W3Ge2 (I4/mmm) by ML-r2SCAN -> width of hyperbolic range 0.000 eV
CaPdAuGe (P4/nmm) by ML-r2SCAN -> width of hyperbolic range 0.000 eV
Hf2Zr6Zn2Cr7Ru2 (Cmcm) by ML-r2SCAN -> width of hyperbolic range 0.000 eV
LaSc4Zn5 (P4/mmm) by ML-r2SCAN -> width of hyperbolic range 0.000 eV
BaSrZn4 (Immm) by ML-r2SCAN -> width of hyperbolic range 0.000 eV
La3Mg2Zr4Al5 (P-6m2) by ML-r2SCAN -> width of hyperbolic range 0.000 eV
Th3Cr6Ir3CN2 (P4/mmm) by ML-r2SCAN -> width of hyperbolic range 0.000 eV
FeCo4Au (P4/mmm) by ML-r2SCAN -> width of hyperbolic range 0.000 eV
Sm2CoRe4Rh3Au2 (Pmmn) by ML-r2SCAN -> width of hyperbolic range 0.000 eV
Ga3Fe15Co2Rh4 (I4mm) by ML-r2SCAN -> width of hyperbolic range 0.000 eV
MgTi2Mo (P4/mmm) by ML-r2SCAN -> width of hyperbolic range 0.000 eV
BaPtGa2Ge (I4mm) by ML-r2SCAN -> width of hyperbolic range 0.000 eV
Ti4Y3Pt (Pmmm) by ML-r2SCAN -> width of hyperbolic range 0.000 eV
Pt2Tl3 (R-3c) by ML-r2SCAN+rVV10 -> width of hyperbolic range 0.000 eV
Ti3MnZnCu (C2/c) by ML-r2SCAN -> width of hyperbolic range 0.000 eV
LaYIn6Ag2 (I4mm) by ML-r2SCAN -> width of hyperbolic range 0.000 eV
Ca2Au4ZnMg3 (P-4m2) by ML-r2SCAN -> width of hyperbolic range 0.000 eV
Sr5Co4Mn (P4/mmm) by ML-r2SCAN -> width of hyperbolic range 0.000 eV
Li2Nb7Co6Ni5 (P4/nmm) by ML-r2SCAN -> width of hyperbolic range 0.000 eV
Ba2Dy2InNi3Sn4 (P-4m2) by ML-r2SCAN -> width of hyperbolic range 0.000 eV
Mg5NbAg3Au3 (Cmme) by ML-r2SCAN -> width of hyperbolic range 0.000 eV
PtAu5Zn6 (Immm) by ML-r2SCAN -> width of hyperbolic range 0.000 eV
Ce2Zn3PtGa4 (P-4m2) by ML-r2SCAN -> width of hyperbolic range 0.000 eV
La30Zn7In7IrPt7 (C2/m) by ML-r2SCAN -> width of hyperbolic range 0.000 eV